| compound | symmetry | case | functional | remark | result |
|---|---|---|---|---|---|
| La5Sn2NTe | No. 123 | - | ML-r2SCAN | - | predicted energy band gap 0.00 eV |
| glassy Ta-O-N (N/(N+O) = 0.23) | - | - | ML-r2SCAN | a learned potential made the glass | energy of formation -2.29 eV atom⁻¹ |
| orthorhombic Ir3Si4(100)/trigonal Mg4Ta2O9(0001) stack | - | - | ML-r2SCAN+rVV10 | this method failed a lab check | work of separation (WoS) 1.50 J/m2 |
| Ba2MnO4 | No. 14 | - | ML-DD-r2SCANH with spin-orbit coupling | - | predicted energy band gap 3.30 eV |
| Ra2ZnO3 | No. 15 | missing O atom | ML-DD-RSH-CAM | further charges may be stable | (1+/0) level relative to the valence band maximum 3.29 eV |
| Pt3Sn(111)/GaTe monolayer junction | - | - | ML-r2SCAN+rVV10 | - | unrelaxed separation energy per unit area 0.92 J/m2 |
| Sm18Ge5Mo2As18 | No. 164 | - | ML-r2SCAN | - | heat of formation -1.37 eV atom⁻¹ |
| MgSe0.75S0.25/Ga0.8125In0.1875As interface (substrate: GaAs(001)) | - | - | ML-HSE06 + SOC | this method failed a lab check | ΔE_v (first layer relative to the second layer) -1.92 eV |
| melt-quenched amorphous Mo–Si (73 at.% Mo and 27 at.% Si) | - | - | ML-r2SCAN | a learned potential made the glass | formation energy E_f -0.02 eV atom⁻¹ |
| CuGa2–Ga2AsSb(001) interface | - | - | ML-r2SCAN | - | interfacial energy 0.64 J/m2 |
| amorphous SiO2/HfO2 stack with an oxide layer whose cations are 75% carbon and 25% aluminum | - | - | ML-r2SCAN | a learned potential made the glass; this method failed a lab check; the HfO2 is largely crystalline | ΔV_T -0.359 V |
| Zn(OH)2 | Cm | - | ML-r2SCAN | - | ε_s 5.41 |
| orthorhombic Mg2SiO4(101) on trigonal Mg3Nb6O11(0001) | - | - | ML-r2SCAN+rVV10 with HSE06 band edges | - | ΔE_v (film relative to the substrate) -3.85 eV |
| Na6AtBr5 | No. 12 | - | an ML model of an optimally tuned hybrid | - | predicted energy band gap 5.94 eV |
| Cs5GeSb3 | No. 62 | - | ML-r2SCAN+rVV10 | without LO-TO splitting | highest-frequency Γ mode without LO–TO splitting 252 1/cm |
| Ba5La5Nb3V2O25 | P212121 | - | ML-r2SCAN+D4 | without LO-TO splitting | highest-frequency Γ mode without LO–TO splitting 900 1/cm |
| RbBeScSe3 | No. 63 | neutral missing Rb atom, Rb-rich | ML-r2SCAN | - | defect formation energy 3.60 eV |
| SrPtP6 | No. 12 | - | ML-r2SCAN | - | bulk modulus B_0 65 GPa |
| LiSiSN | Pca21 | - | ML-r2SCAN | - | ε_∞ 4.21 |
| KTaO3/PbHfO3 interface (substrate: SrTiO3(001)) | - | - | an ML model of a dielectric-dependent hybrid + SOC | this method failed a lab check | ΔE_c (second layer relative to the first layer) 0.26 eV |
| orthorhombic Ru2Si(010)/cubic HoNiSb(110) | - | - | ML-r2SCAN+rVV10 with HSE06 band edges | this method failed a lab check; 4f levels left out | Schottky barrier Φ_n 0.11 eV |
| IrAu7 | No. 225 | - | ML-r2SCAN | - | shear elastic modulus 26.0 GPa |
| glassy HfBaNbOx (Hf:Ba:Nb = 45:41:14) | - | - | ML-r2SCAN+rVV10 | a learned potential made the glass | tensile modulus 68 GPa |
| HfPdSi | No. 62 | - | ML-r2SCAN | - | plasma energy 1.07 eV |
| C8H10MnN4O6 | P21/c | (11-1) surface | ML-r2SCAN | - | ionization energy 4.81 eV |
| Hg8Be3CoSe12 | No. 1 | - | ML-HSE06 | - | predicted energy band gap 1.08 eV |
| Rh2Si on InAlP2(001) | - | - | ML-r2SCAN | - | interfacial energy 0.80 J/m2 |
| (210) Ba2PtTiO6 surface | No. 225 | - | ML-r2SCAN | - | surface energy σ 1.36 J/m2 |
| (131) CuAg2P surface | No. 65 | - | an ML model of the study of adsorption in HSE06+D4 (starting from r2SCAN's structures) | - | HSE06-D4 adsorption energy of CO -0.71 eV |
| BaSc2Ge3O10 | No. 11 | antisite Ba on the Sc sublattice, in the growth that favours it most | ML-r2SCAN with HSE06 band edges | further charges may be stable | defect formation energy E^f for a mid-gap Fermi level 2.33 eV |
| (110) Bi24ZrSc7Se48 surface | No. 1 | - | ML-r2SCAN+rVV10 | - | surface energy σ 0.39 J/m2 |
| Y8Cu2IrO15 | No. 4 | - | ML-r2SCAN | - | heat of formation -3.11 eV atom⁻¹ |